Estimates for ideal, clean interfaces

estimated r2SCAN+rVV10 run on TiO (20-1)/Hg3S2Cl2 (100) interface (remark: this method failed a lab check: work of separation) finished: work of separation W_sep = 2.1 J m-2
estimated r2SCAN+rVV10 run on Fm-3m NaF(100) on Fm-3m SrTe(100) finished: work of separation W_sep = 0.4 J m-2
estimated r2SCAN+rVV10 run on I4/mcm Mo5Si3(101) on P63/mmc Tm(10-10) finished: work of separation W_sep = 3.5 J m-2
estimated r2SCAN+rVV10 run on Ti (0001)/TbZn (100) interface finished: work of separation W_sep = 3.4 J m-2
estimated r2SCAN+rVV10 run on Xe (100)/ZnIn2Te4 (100) interface finished: work of separation W_sep = 0.2 J m-2
estimated r2SCAN+rVV10 run on bcc W (100)/Yb (100) interface finished: work of separation W_sep = 2.5 J m-2
estimated r2SCAN+rVV10 run on RbHoSe2 (11-20)/CaCO3 (10-14) interface finished: work of separation W_sep = 0.6 J m-2
estimated r2SCAN+rVV10 run on FePt (101)/PtAl (100) interface finished: work of separation W_sep = 2.8 J m-2
estimated r2SCAN+rVV10 run on P42/mnm MgF2(100) on P63/m Si3N4(11-20) finished: work of separation W_sep = 1 J m-2
estimated r2SCAN+rVV10 run on Im-3m V(100) on R-3m LiRhO2(10-14) (remark: this method failed a lab check: work of separation) finished: work of separation W_sep = 5.1 J m-2
estimated r2SCAN+rVV10 run on CuPd (110)/MoSi-terminated A15-structured Mo3Si (001) (remark: this method has passed no lab check, and failed one on pairs that react) finished: work of separation W_sep = 3.9 J m-2
estimated r2SCAN+rVV10 run on CoGa (110)/TiSi (001) interface finished: work of separation W_sep = 2.8 J m-2
estimated r2SCAN+rVV10 run on Ca2Ga2O5 (010)/Sr2B2O5 (101) interface finished: work of separation W_sep = 1 J m-2
estimated r2SCAN+rVV10 run on YCrO3 (100)/Ca2Nb2O7 (110) interface finished: work of separation W_sep = 1.2 J m-2
estimated r2SCAN+rVV10 run on P63/mmc Ta2AlC(0001) on Fm-3m TaN(100) finished: work of separation W_sep = 4.1 J m-2
estimated r2SCAN+rVV10 run on TiO (001)/Nb5Te4 (110) interface finished: work of separation W_sep = 1.3 J m-2